Surrogate-model predictions

Compound, Functional, Remark, Result
Pm-3m TmTl(111) on Fm-3m TbTe(100), ML-predicted r2SCAN+rVV10, -, interface separation energy 1.27 J/m^2
Li(110) on rutile-structured SiO2(110), ML-predicted r2SCAN+rVV10, this method failed a lab check: a work of adhesion's change between two substrates, work of interfacial separation per unit area 1.58 J/m^2